Neural-network predictions for real and hypothetical materials.

Calculations on C10H20MoN2O2 [No. 2] with ML-DFT-HSE06 yield a predicted Eg of 3.24 eV.
With ML-r2SCAN with HSE06 band edges, we obtain for Al-site Be in NbAlO4 [No. 12] (remark: further charges may be stable) a (0/1-) level relative to the valence band maximum of 1.34 eV.
Calculations on P on O's site in AlWO4 [C2/m] with ML-r2SCAN with HSE06 band edges (remark: further charges may be stable) yield a (1+/0) level relative to the valence band maximum of 1.37 eV.
Calculations on the (201) surface of YAuSi [P213] with ML-DFT-r2SCAN yield an electron work function of 3.92 eV.